## orthorhombic Au2 Si1 Y1 in Pnma, orthorhombic, Au_Si–Si_Au double antisite, charge: 0
ML-r2SCAN results
antisite pair formation energy (nearby sites): 0.9 eV

## 2L-ZrNiSe4
ML-r²SCAN+rVV10 results
remark: this method failed a lab check
work of adhesion: 0.35 J/m2